Machine-learning estimates, not calculations

| Formula | Functional | Remark | Result |
|---|---|---|---|
| P6/mmm MgB$_2$ (10$\bar{1}$1)/P6$_3$/mmc Mo$_2$GaC (0001) junction | ML-r2SCAN+rVV10 | - | separation work 4.3 J/m² |
| K₂PtCl₆(111) [Fm3̄m]/CaI₂(0001) [P3̄m1] interface | ML-r2SCAN+rVV10 | - | separation work 0.2 J/m² |
| I$\bar{4}$2d CuInSe$_2$ (101)/Pnma AlO$_2$H (100) junction | ML-r2SCAN+rVV10 | - | separation work 0.2 J/m² |
| Fd$\bar{3}$m YRh$_2$ (100)/C2/m TaSb$_2$ (20$\bar{1}$) junction | ML-r2SCAN+rVV10 | - | separation work 2.5 J/m² |
| Pm$\bar{3}$n Mo$_3$Si (100)/P4$_2$/mnm MoO$_2$ (001) junction | ML-r2SCAN+rVV10 | - | separation work 3.4 J/m² |
| C2/c BiO$_2$ (100)/Fd$\bar{3}$m Mg$_2$GeO$_4$ (111) junction | ML-r2SCAN+rVV10 | - | separation work 2.1 J/m² |
| I4/mcm TiSb$_2$ (110)/P4$_2$/mnm TiO$_2$ (100) junction | ML-r2SCAN+rVV10 | this method failed a lab check: work of separation | separation work 1.7 J/m² |
| Pbcn Mo2C(010) on Pnma PbCl2(001) | ML-r2SCAN+rVV10 | this method failed a lab check: work of separation | separation work 1.3 J/m² |
| R$\bar{3}$ NaBiO$_3$ (0001)/F$\bar{4}$3m CdTe (111)A junction | ML-r2SCAN+rVV10 | - | separation work 0.5 J/m² |
| Immm K$_2$PtS$_2$ (001)/Pnma BaBr$_2$ (100) junction | ML-r2SCAN+rVV10 | - | separation work 0.3 J/m² |
| P63/mmc Co(0001) on I-42d MgGeP2(101) | ML-r2SCAN+rVV10 | this method failed a lab check: work of separation | separation work 2.3 J/m² |
| Sn (100) coating on C-terminated Ti$_3$AlC (001) | ML-r2SCAN+rVV10 | this method has passed no lab check, and failed one on pairs that react | ideal work of separation (W$_{sep}$) 2.1 J/m² |
| Fm-3m TiN(100) on I4/mmm TiGa3(001) | ML-r2SCAN+rVV10 | - | separation work 1.8 J/m² |
| I4/mmm TiGa$_3$ (001)/P6$_3$/mmc ZrNi$_3$ (10$\bar{1}$0) junction | ML-r2SCAN+rVV10 | - | separation work 4 J/m² |
| P3112 V6C5(0001) on Pnma Cr3C(010) | ML-r2SCAN+rVV10 | - | separation work 6.7 J/m² |
| Fd$\bar{3}$m ZnAl$_2$O$_4$ (111)/Cm ScAl$_3$N$_4$ (010) [wurtzite (11-20)] junction | ML-r2SCAN+rVV10 | - | separation work 2.7 J/m² |
| P4$_1$32 Nb$_3$Al$_2$C (110)/R$\bar{3}$m SrCN$_2$ (01$\bar{1}$2) junction | ML-r2SCAN+rVV10 | this method failed a lab check: work of separation | separation work 1.1 J/m² |
| P6/mmm YCu$_5$ (10$\bar{1}$0)/Pm$\bar{3}$n V$_3$Sn (100) junction | ML-r2SCAN+rVV10 | - | separation work 3.1 J/m² |
| Fm$\bar{3}$m BaF$_2$ (110)/Cmc2$_1$ Rb$_2$S$_3$ (100) junction | ML-r2SCAN+rVV10 | - | separation work 0.3 J/m² |
| P6$_3$/mcm Zr$_5$Si$_3$ (0001)/P4/mmm MnPd (110) junction | ML-r2SCAN+rVV10 | - | separation work 3.2 J/m² |
| P6$_3$/mmc Ta$_4$AlC$_3$ (0001)/F$\bar{4}$3m YNiSb (100) junction | ML-r2SCAN+rVV10 | this method failed a lab check: work of separation | separation work 2.9 J/m² |
| Cmcm Pd$_3$S (001)/P6$_3$/mcm Ti$_5$Si$_3$ (10$\bar{1}$0) junction | ML-r2SCAN+rVV10 | - | separation work 4.6 J/m² |
| I4/mcm Hf$_2$Si (211)/Cmcm BaPd (010) junction | ML-r2SCAN+rVV10 | - | separation work 1.6 J/m² |
| Pmmn TaNi$_3$ (010)/P4mm BaTiO$_3$ (210) junction | ML-r2SCAN+rVV10 | this method failed a lab check: work of separation | separation work 2.6 J/m² |